Surrogate-model predictions

With estimated r2SCAN+rVV10, we obtain for the CoSn(10$\bar{1}$0)/Bi$_2$GeO$_5$(110) interface (remark: this method failed a lab check: work of separation) a work of separation of 1.4 J/m².
With estimated r2SCAN+rVV10, we obtain for the Rh(110)/LaNbO$_4$(010) interface (remark: this method failed a lab check: work of separation) a work of separation of 1.2 J/m².
With estimated r2SCAN+rVV10, we obtain for the interface between Ni(111) and Ta-ended Ta$_2$N(10$\bar{1}$1) (remark: this method has passed no lab check, and failed one on pairs that react) a work of separation of 4.7 J/m².
Calculations on the InF$_3$(01$\bar{1}$2)/BaMg$_2$Bi$_2$(0001) interface with estimated r2SCAN+rVV10 yield a work of separation of 1 J/m².